compound	theory	remark	Schottky barrier height for electrons [eV]
K2PtCl6(110) [Fm-3m] with a ThNi2(0001) [P6/mmm] overlayer, fit 3	ML-r2SCAN+rVV10 with HSE06 band edges	this method failed a lab check	0.36